Machine-learning estimates, not calculations

Task: estimate the surrogate HSE06 hybrid DFT result for a defect pair of Al on the La site and a Re substitutional on Al (AlLa–ReAl) in rhombohedral LAO in R-3c, #167.
Answer: binding energy (positive if they attract) (Al_La(0) + Re_Al(+1) → Al_La–Re_Al(+1)) 0.44 eV

Q: What does surrogate HSE06 hybrid DFT give for Sr on Al's site next to interstitial O in wurtzite AlN in P63mc (remark: shallow levels aren't counted)?
A: The transition level above valence band (+1/0) is 0.9 eV.

Task: estimate the ML-estimated HSE06 hybrid DFT result for a defect pair of an interstitial Cu atom and an interstitial Cu atom (Cu(i)–Cu(i)) in α-quartz silica.
Answer: binding energy (positive if they attract) (Fermi level at the conduction band's bottom) 0.05 eV

Q: What does surrogate HSE06 hybrid DFT give for a defect pair of a B substitutional on C and a Ge substitutional on C (BC–GeC) in 4H-silicon carbide?
A: The binding energy (positive if they attract) (Fermi level at the valence band's top) is 1.04 eV.

Q: What does estimated HSE06 hybrid DFT give for a defect pair of an Y substitutional on Ga and a Zr substitutional on Ga (YGa–ZrGa) in β-gallium(III) oxide?
A: The binding energy (positive if they attract) (Fermi level at the host's own trapped hole's level) is 0.07 eV.

Q: What does surrogate HSE06 hybrid DFT give for a defect pair of a C substitutional on Ca and a Sb substitutional on Ca (CCa–SbCa) in fluorite calcium fluoride (remark: shallow levels aren't counted)?
A: The transition level above valence band (-5/-6) is 9.1 eV.

Q: What does surrogate HSE06 hybrid DFT give for a defect pair of an Ag substitutional on Ga and a Na substitutional on Ga (AgGa–NaGa) in ZB gallium arsenide?
A: The binding energy (positive if they attract) (Ag_Ga(-1) + Na_Ga(-2) → Ag_Ga–Na_Ga(-3)) is -0.32 eV.

Q: What does ML-predicted HSE06 hybrid DFT give for Mo migration by the interstitial mechanism in ZrO2 in P21/c (monoclinic, charge 0)?
A: The migration barrier is 2.54 eV.

Q: What does ML-HSE06 hybrid DFT give for N on O's site next to P on Mg's site in MgO in Fm-3m?
A: The binding energy (positive if they attract) (N_O(-1) + P_Mg(+3) → N_O–P_Mg(+2)) is 3.45 eV.

Task: estimate the ML-estimated r2SCAN meta-GGA result for V(Ag)-mediated K(Ag) diffusion in fcc silver.
Answer: migration barrier 1.38 eV

Task: estimate the surrogate HSE06 hybrid DFT result for a defect pair of an As substitutional on O and a W substitutional on Hf (AsO–WHf) in monoclinic hafnia.
Answer: binding energy (positive if they attract) (As_O(-1) + W_Hf(+2) → As_O–W_Hf(+1)) 1.77 eV

Task: estimate the ML-estimated r2SCAN meta-GGA result for V(Ge)-mediated Fe(Ge) diffusion in rutile germania (charge state 0).
Answer: migration barrier 3.16 eV